README: all listed values are machine-learned estimates of what the stated method would give and should not be cited as calculations or measurements. Some random noise has been added.

Based on surrogate r2SCAN, the film-substrate work of separation (including relaxation, with the impurity remaining on the surface where it is more stable) for a layer of TiAl(101) on a substrate of Hf-ended orthorhombic perovskite-type SrHfO3(101) with Cr at 0.65 monolayer coverage sandwiched between them (remark: not checked against measurements) is estimated at 1.4 J/m2.
System: one Bi atom in place of a host Si atom at the boundary between Si(110) and a film of Hf4CuSi4 (remark: an idealized interface); functional: surrogate r2SCAN; segregation energy (final minus initial energy as the dopant leaves the semiconductor interior for the best interface site): about -1.48 eV.
The surrogate r2SCAN+rVV10 value of the work of separation for CuAu(101) deposited over 0.81 ML of N on SiC(11-20) (4H structure) (remark: this method failed its lab check) is 1.34 J/m².
The surrogate r2SCAN value of the interface segregation energy (lowest-energy interface site minus semiconductor bulk site) for a single Co interstitial at the buried interface of Os-covered Ge(111) (remark: an idealized interface) is -1.68 eV.
In this work, the interfacial work of separation (both surfaces relaxed, impurity retained by the one that binds it more strongly) for the interface between Cr(110) and TiSi-ended Ti5Si3(10-11) (Mn5Si3 structure) containing 3.3 Cl atoms per square nanometre (remark: not checked against measurements) at the surrogate r2SCAN level is about 2.18 J/m2.
The surrogate r2SCAN+rVV10 data give the relaxed work of separation (cost per unit area of detaching the film, with the impurity on the more favourable face) for the Ba(110)/bixbyite-type Sc2O3(110) junction incorporating 2.25 ML of F (remark: this method failed a lab check: a work of adhesion's change between two substrates) as 1.4 J/m2.
Density functional theory with surrogate HSE06 puts the trapping energy (energy released when the neutral cluster binds one more neutral interstitial) for one Ta atom in an interstitial position added to a monovacancy with three Zn substituted in its first shell in Ge at 2.02 eV.
At the surrogate r2SCAN level, the interface segregation energy (referenced to the dopant inside the semiconductor, negative if the best interface site attracts it) for a substitutional Al atom at the interface of SiGe3(001) with an overlayer of amorphous Tm0.7Al0.3O0.91N0.39 (remark: an idealized interface; a learned potential made the glass) is -0.15 eV.
The pair stabilization energy (energy saved by combining two neutral defects into a neutral complex) for a pair of adjacent defects in Si (Fd-3m) comprising the In-on-Si substitution and Cd substituting for Si, according to surrogate HSE06, is about 0.8 eV.
The value we adopt for the surrogate HSE06 neutral complex binding energy of Si with a single Bi atom replacing Si sitting right next to a substitutional Na atom is 2.2 eV.
We report the surrogate HSE06 association energy (energy released on pairing, with all species neutral) for Ba at a site normally held by Ge with Ru at an interstitial site as its nearest neighbour in SiGe, ordered as zinc blende (the real alloy is random) as about 2.7 eV.
With the surrogate r2SCAN functional, the work of separation (relaxed, with the impurity staying on whichever surface gives the lower energy) for the Ir(001)/zircon-type ZrSiO4(100) stack with 3/4 ML of F between the layers (remark: not checked against measurements) works out to 0.7 J/m2.
